# Output of a DFT surrogate for known or invented materials (not first-principles results)

Calculations on Ag3CuMg6Pd12Zn2 (P-43m) with ML-DFT (r2SCAN) yield an energy of formation of -0.51 eV per atom.

With ML-HSE06+D3, we obtain for Zr3Tl2In2Se10 (P-3m1) an energy of formation of -1.06 eV per atom.

With ML-DFT (r2SCAN), we obtain for IrNiRh6 (P4/mmm) a bulk modulus of 279 GPa.

With ML-r²SCAN+rVV10, we obtain for Ir(001) on BaSO4(001) (baryte structure) (remark: this method failed a lab check) a work of separation of 0.65 J/m².

Calculations on BGa3Nb5 (I4/mcm) with ML-DFT (r2SCAN) yield an estimated band gap of 0.00 eV.

Calculations on BaO3Si (01-12) (R-3) with ML-DFT (r2SCAN) yield a surface energy of 0.40 J/m².

With ML-DFT (r2SCAN), we obtain for VCrCu5SnAs5 (Cm) an estimated band gap of 0.00 eV.

With ML-RPBE, we obtain for Sb5Se8 (0001) (P63/mmc) an adsorption energy of H by RPBE of 0.25 eV.

With ML-DFT (r2SCAN), we obtain for CuGaO2 (R-3m) an electronic permittivity of 5.45.

With ML-r²SCAN+rVV10 with HSE06 band edges, we obtain for CuZn(110) on Ca-ended CaZrO3(010) (orthorhombic perovskite structure) an electron barrier of 2.11 eV.

With ML-hybrid DFT (HSE06), we obtain for As16Hf9Mg6 (P2) an energy of formation of -0.94 eV per atom.

Calculations on the (100) surface of Zn2NiInTe4 (I-4) with ML-DFT (r2SCAN) yield a surface energy of 0.43 J/m².

With ML-r²SCAN+rVV10, we obtain for Te2BrCl (C2/m) a mean lattice thermal conductivity with one isotope of each element at 300 K by the Boltzmann equation in r2SCAN of 1.05 W/(m K).

With ML-r²SCAN, quasi-harmonic to first order, we obtain for In2Mg (I4/mmm) a mean linear thermal expansion at 300 K by r2SCAN of 24.0 10⁻⁶/K.

Calculations on Ag9F14O2 (101) (P1) (from the bulk band edges) with ML-DFT (r2SCAN) yield an ionization potential of 6.90 eV.

With ML-r²SCAN+rVV10, we obtain for InN(11-20) deposited on CuSbS2(001) (remark: this method failed a lab check) a work of separation of 1.08 J/m².